About these data: all values are estimated by a machine-learned model of the named method and are neither calculated nor measured. Some random noise has been added.

For C at an interstitial site at the interface between Lu$_5$Si$_3$ and Si (100) (remark: an idealized interface), ML-estimated r²SCAN gives the interfacial segregation energy as about -2.3 eV.
If ML-estimated r²SCAN is used for the Ru_i defect at the interface between TaPd$_3$ and Ge (111) (remark: an idealized interface), the resulting interface segregation energy is -2.3 eV.
Property: solute segregation energy (energy with the dopant at its preferred interface site less that with it in the semiconductor); system: C occupying one Ge site at an interface site in the WSi$_2$/Ge (110) stack (remark: an idealized interface); ML-estimated r²SCAN value: about -1.2 eV.
The ML-estimated r²SCAN result for the dopant segregation energy (best interface site relative to the semiconductor interior, negative if the interface is preferred) of the a-In$_{0.8}$Nb$_{0.2}$O$_{1.7}$/Si (100) interface with one C atom in place of a host Si atom (remark: an idealized interface; a learned potential made the glass) is -1.23 eV.
Density functional theory with ML-estimated r²SCAN puts the energy of segregation (dopant at the optimal interface site minus dopant in the semiconductor) for a single Na interstitial in the interfacial region of Ni$_2$Si/Ge (111) (remark: an idealized interface) at about -1.6 eV.
Evaluating the best-site segregation energy (interface minus semiconductor interior) for the Hf interstitial where ZrGe$_2$ meets Ge (111) (remark: an idealized interface) with ML-estimated r²SCAN gives -2.6 eV.
With the ML-estimated r²SCAN functional, the best-site segregation energy for the V (bcc)/Si (110) heterointerface hosting an extra Pt atom between lattice sites (remark: an idealized interface) works out to -2.3 eV.
The ML-estimated r²SCAN functional places the segregation energy (minimum dopant energy over interface sites minus its energy within the semiconductor) for In on a host lattice site in the interfacial region of Au/SiGe (100) (remark: an idealized interface) at -0.7 eV.
We report the ML-estimated r²SCAN segregation energy (energy change on moving the dopant from inside the semiconductor to its most stable interface site) for a single Pt interstitial at the interface of Ge (110) with an overlayer of Ru$_2$Si (remark: an idealized interface) as about -1.5 eV.
ML-estimated r²SCAN minimum segregation energy (interface minus semiconductor interior, at the most favourable site) for an interface between PdSi and Ge (111) containing the Ti_i defect (remark: an idealized interface): -2.6 eV.
Here the best-site segregation energy (interface minus semiconductor interior) for an interstitial Ru atom at the boundary between Si (110) and a film of PtSn (remark: an idealized interface) is given by ML-estimated r²SCAN as about -1.8 eV.
ML-estimated r²SCAN | the Zn_i defect at the interface of SiGe (110) with an overlayer of Na (remark: an idealized interface) | interface segregation energy | about -1.8 eV
Evaluating the segregation energy per atom (most stable interface position minus a position inside the semiconductor) for Bi substituting for Si at the interface of AuCu (relaxed from COD 9004223) on Si (100) (remark: an idealized interface) with ML-estimated r²SCAN gives -1.2 eV.
As for an extra Co atom between lattice sites at the boundary between Ge (100) and a film of Ga (remark: an idealized interface), the segregation energy (negative when the best interface site is more stable than a site inside the semiconductor) with ML-estimated r²SCAN comes out at about -1.4 eV.
In the case of a-Ta$_{0.8}$Zr$_{0.2}$O$_{2.4}$ on SiGe$_3$ (001) with the N-on-Si substitution at the interface (remark: an idealized interface; a learned potential made the glass), the solute segregation energy (energy with the dopant at its preferred interface site less that with it in the semiconductor) from ML-estimated r²SCAN is about -1.45 eV.
For the segregation energy per atom (most stable interface position minus a position inside the semiconductor) for the Sb_Si substitutional defect at the interface of Si (110) with an overlayer of Al (remark: an idealized interface), the ML-estimated r²SCAN value is -1.2 eV.
In this work, the interface segregation energy (referenced to the dopant inside the semiconductor, negative if the best interface site attracts it) for the Na/Ge (111) interface with Sc at an interstitial site (remark: an idealized interface) at the ML-estimated r²SCAN level is about -0.8 eV.
